Output of a DFT surrogate for materials that may not exist

## KNa2BO3 [Pmmn]
ML-r2SCAN results
formation energy: -2.1 eV/atom

## IrP63 [Fmm2]
ML-r2SCAN results
formation energy: 0.0 eV/atom

## BaCu2Ge (barium copper germanide) [P6_3/mmc]
ML-r2SCAN results
formation energy: -0.3 eV/atom

## TiAlBi3RhAu2 [C2/m]
ML-r2SCAN results
formation energy: -0.3 eV/atom

## ZrTe2O8 [C2/m]
ML-r2SCAN results
formation energy: -1.6 eV/atom

## Zr3WN6 (zirconium tungsten nitride) [Cmc2_1]
ML-r2SCAN results
formation energy: -1.4 eV/atom

## MgN5PSnZn2 [P2_1]
ML-r2SCAN+rVV10 results
formation energy: -0.6 eV/atom

## NaO8S2Tl [C2/m]
ML-r2SCAN+rVV10 results
formation energy: -1.5 eV/atom

## TiNiPb intermetallic [F-43m]
ML-r2SCAN results
formation energy: -0.3 eV/atom

## Li4Mn3O8 (lithium manganese oxide) [C2]
ML-r2SCAN+U+rVV10 results
formation energy: -2.1 eV/atom

## ZrOsSe4 [P63/mmc]
ML-r2SCAN+rVV10 results
formation energy: -0.8 eV/atom

## BaCu3Tc2ZnZr3 [P4/mmm]
ML-r2SCAN results
formation energy: -0.2 eV/atom

## AlNbMoO7 (aluminum niobium molybdenum oxide) [C2/m]
ML-r2SCAN results
formation energy: -2.6 eV/atom

## MgHf2Zn6 [P6/mmm]
ML-r2SCAN results
formation energy: -0.2 eV/atom

## AsGa6Sb38 [Amm2]
ML-r2SCAN results
formation energy: 0.0 eV/atom

## Mg5CdGa2Ag2S10 [C2/c]
ML-r2SCAN+rVV10 results
formation energy: -1.1 eV/atom